Surrogate-model predictions

1. cubic TiC(100) deposited on cubic BaSnO$_{3}$(100): ML-estimated r2SCAN+rVV10 (remark: this method failed a lab check: work of separation) W$_{sep}$ 2.55 J/m²
2. Ima2 Sr2In2O5(100) on P-4m2 AlInAs2(001) [zincblende (100)]: ML-estimated r2SCAN+rVV10 W$_{sep}$ 2.78 J/m²
3. R-3c Al2O3(01-12) on Pnma YCrO3(110): ML-estimated r2SCAN+rVV10 W$_{sep}$ 2.18 J/m²
4. trigonal Ta$_{2}$C(0001) deposited on trigonal Mg$_{4}$Ta$_{2}$O$_{9}$(0001): ML-estimated r2SCAN+rVV10 (remark: this method failed a lab check: work of separation) W$_{sep}$ 2.54 J/m²
5. Ta(110) on Sr-ended SrVO3(001) (cubic perovskite structure): ML-estimated r2SCAN+rVV10 (remark: this method has passed no lab check, and failed one on pairs that react) W$_{sep}$ 1.82 J/m²
6. cubic TaN(100) deposited on cubic ZnSe$_{2}$(100): ML-estimated r2SCAN+rVV10 (remark: this method failed a lab check: work of separation) W$_{sep}$ 1.7 J/m²
7. Fm-3m MgS(100) on P-3m1 CaCd2P2(0001): ML-estimated r2SCAN+rVV10 W$_{sep}$ 0.62 J/m²
8. rhombohedral CdCl$_{2}$(0001) deposited on monoclinic LaNbO$_{4}$(22$\bar{1}$): ML-estimated r2SCAN+rVV10 W$_{sep}$ 0.55 J/m²
9. Fm-3m Fe3Al(100) on Fd-3m MgCu2(110): ML-estimated r2SCAN+rVV10 W$_{sep}$ 3.26 J/m²
10. I4/mcm CoSn2(110) on I4/mcm KN3(112): ML-estimated r2SCAN+rVV10 (remark: this method failed a lab check: work of separation) W$_{sep}$ 0.36 J/m²
11. bcc V(110) deposited on tetragonal FeNi(101): ML-estimated r2SCAN+rVV10 W$_{sep}$ 5 J/m²
12. tetragonal NbP(001) deposited on tetragonal Ca$_{4}$Sb$_{2}$O(001): ML-estimated r2SCAN+rVV10 (remark: this method failed a lab check: work of separation) W$_{sep}$ 1.88 J/m²
13. CsCl-type ThTe(110) deposited on tetragonal BaO$_{2}$(001): ML-estimated r2SCAN+rVV10 (remark: this method failed a lab check: work of separation) W$_{sep}$ 4.21 J/m²
14. cubic Laves phase PrPt$_{2}$(111) deposited on trigonal GaPO$_{4}$(0001): ML-estimated r2SCAN+rVV10 (remark: this method failed a lab check: work of separation) W$_{sep}$ 2.98 J/m²
15. I-42d CdSnP2(100) on Pca21 PtGeSe(010): ML-estimated r2SCAN+rVV10 W$_{sep}$ 0.98 J/m²
16. cubic CoAl(110) deposited on zinc-blende BeTe(110): ML-estimated r2SCAN+rVV10 (remark: this method failed a lab check: work of separation) W$_{sep}$ 1.41 J/m²
17. Fm-3m Pb(111) on R-3m CdCl2(0001): ML-estimated r2SCAN+rVV10 (remark: this method failed a lab check: work of separation) W$_{sep}$ 0.22 J/m²
18. antifluorite Rh$_{2}$P(111) deposited on orthorhombic BaZnOS(110): ML-estimated r2SCAN+rVV10 (remark: this method failed a lab check: work of separation) W$_{sep}$ 1.31 J/m²
19. CrB-type NiB(110) deposited on hexagonal TaB$_{2}$(10$\bar{1}$1): ML-estimated r2SCAN+rVV10 W$_{sep}$ 3.15 J/m²
20. La(001) deposited on Ti-ended Ti$_{3}$AlC$_{2}$(0001) (312 MAX type): ML-estimated r2SCAN+rVV10 (remark: this method has passed no lab check, and failed one on pairs that react) W$_{sep}$ 2.44 J/m²
21. orthorhombic ZrSi(111) deposited on tetragonal Ta$_{3}$B$_{2}$(110): ML-estimated r2SCAN+rVV10 W$_{sep}$ 4.14 J/m²
22. tetragonal BaTiO$_{3}$(110) deposited on monoclinic MgMoO$_{4}$(110): ML-estimated r2SCAN+rVV10 W$_{sep}$ 0.8 J/m²
23. cubic NbC(100) deposited on cubic BaO(100): ML-estimated r2SCAN+rVV10 (remark: this method failed a lab check: work of separation) W$_{sep}$ 0.62 J/m²
24. Pnma Ir3Si4(100) on P-3m1 SiTe2(01-11): ML-estimated r2SCAN+rVV10 W$_{sep}$ 1.64 J/m²